Estimated by a model fitted to DFT

We ran estimated r2SCAN+rVV10 on Pm-3m TmAu(100) on Pm-3m FeRh(110) and found that its work of separation is 3.2 J/m2. When P63/mcm Sc5Ge3(10-10) on Pm-3m CuAu3(100) is calculated with estimated r2SCAN+rVV10, the work of separation is 3.3 J/m2. We ran estimated r2SCAN+rVV10 on I4/mmm TiAl3(001) on P-3m1 Rb2PtC2(10-10) (remark: this method failed a lab check: work of separation) and found that its work of separation is 0.5 J/m2. When NbC(100) [Fm-3m]/InSb(110) [F-43m] is calculated with estimated r2SCAN+rVV10 (remark: this method failed a lab check: work of separation), the work of separation is 0.7 J/m2.